Machine-learned estimates follow: all values approximate what the named method would give, and none is a calculation or measurement. Some random noise has been added.

Note that the estimated HSE06 hybrid DFT pair binding energy for a complex of scandium at a site normally held by W and the hafnium-on-W substitution at nearest-neighbour separation in monolayer WSe$_2$ (remark: all defects neutral) is 0.97 eV.
Within estimated HSE06 hybrid DFT, the pairing energy (energy released on pairing) for neutral pair from neutral constituents for interstitial F next to interstitial N in cubic BAs (F-43m) comes to about 2.4 eV.
Estimated HSE06 hybrid DFT | Fe on Al's site next to interstitial Fe in zinc-blende AlAs (F-43m) | binding energy (positive if they attract) (between neutral defects) | 0.99 eV
The entry for the defect formed when a vacancy left by a missing Se atom captures a single titanium adatom in monolayer WSe$_2$ records the estimated HSE06 hybrid DFT binding energy (cost of moving the two defects far apart, all species neutral) as 3.23 eV.
Within estimated HSE06 hybrid DFT, the pair binding energy for neutral pair from neutral constituents (positive means attraction) for Re on In's site next to interstitial Cr in zinc-blende InP (F-43m) comes to 1.7 eV.
